Estimates, from a fitted model

Columns: ML-estimated formation enthalpy per atom [eV/atom]; ML-estimated highest optical phonon frequency [wavenumbers]; ML-estimated shear modulus [GPa]; ML-estimated modulus of compression [gigapascals]; ML-estimated Young's modulus [GPa]
O7 Tm5 is -3.93 597 69 149 181
Ag2 Ni1 S4 Si1 is -0.48 552 18.7 60 51
Br6 Rh2 is -0.59 247 13.4 23.5 35.1
Al0.01Zr0.99N0.56 is -1.50 531 92 177 235
B1 Ga1 is 0.01 766 83 124 197
Cr1 N1 O7 Y2 is -2.66 1137 59 144 153
Ho1 O3 Ru1 is -2.54 635 72 190 192
F2 Hf1 is -3.06 447 48.2 101 123
Cd2 Gd1 is -0.39 138 26.7 55 69
ZnCl2O4 is -0.42 980 15.8 26.9 41.2
Ca2 F6 Zn1 (I4/mmm, no. 139) is -3.68 486 33.2 76 85
C9.95N0.05H6O6 (C2/c, no. 15) is -0.35 3459 6.0 11.5 15.3
Br1 Li1 O3 is -0.74 823 19.4 30.4 48.0
Ga1 Li1 O8 Tm4 is -3.45 725 66 140 167
gold monosulfide (C2/m, no. 12) is -0.04 349 13.9 34.9 36.0
F19 Sb3 Xe2 is -1.83 712 8.6 14.1 21.5